Every entry in this file is a machine-learned estimate of what the listed functional would return, not a calculated or measured result. Some random noise has been added.

For the binding energy (drop in energy from two distant neutral defects to one neutral pair) of a defect pair in SiGe, ordered as zinc blende (the real alloy is random) with Ni at a site normally held by Ge next to one W atom in place of a host Si atom, ML-estimated HSE06 yields 0.94 eV.
Method: ML-estimated HSE06; property: defect-defect binding energy; structure: interstitial Co and C at an interstitial site on neighbouring sites in Si (remark: all defects neutral); value: 1.5 eV.
The table lists the ML-estimated HSE06 binding energy for the 1NN complex of interstitial C with Na occupying one Si site in Si (Fd-3m) (remark: all defects neutral) as 3.45 eV.
In ML-estimated HSE06, the pair binding energy (energy of the isolated neutral defects minus that of the neutral pair) associated with the first-neighbour pair formed by interstitial vanadium and Na occupying one Ge site in SiGe, ordered as zinc blende (the real alloy is random) is 2.8 eV.
According to ML-estimated HSE06, the trapping energy (energy released when the neutral cluster binds one more neutral interstitial) for a single Ni interstitial held at a monovacancy with four Be substituted in its first shell in Ge equals about 1.92 eV.
The ML-estimated HSE06 value of the stepwise interstitial binding energy for a single Zr interstitial bound to the vacancy-dopant cluster N4V in germanium (remark: all defects neutral) is 3.7 eV.
With the ML-estimated HSE06 functional, the complex binding energy (sum of the two neutral formation energies minus that of the neutral pair) for an extra Li atom between lattice sites paired with a single Zr interstitial at nearest-neighbour distance in Si works out to 0.9 eV.
The short answer is that the ML-estimated HSE06 defect-pair binding energy for the first-neighbour pair formed by Au at a site normally held by Ge and a single Na interstitial in Ge (Fd-3m) (remark: all defects neutral) is 0.9 eV.
